Neural-network predictions (not simulated directly).

ML-r2SCAN+rVV10 run on Nb2Se3 [P63/mmc], neutral Se vacancy, Se-rich finished: defect formation energy = 3.53 eV
ML-r2SCAN run on hexagonal Ti₂BeIn [P6₃/mmc], neutral Ti vacancy defect, under titanium-rich conditions finished: defect formation energy = 2.09 eV
ML-r2SCAN run on hexagonal MgCeSn [P6̄2m], neutral Mg vacancy defect, under magnesium-rich conditions finished: defect formation energy = 1.13 eV
ML-r2SCAN+rVV10 run on Mo3S3I [Cmc21], neutral I vacancy, I-rich finished: defect formation energy = 2.26 eV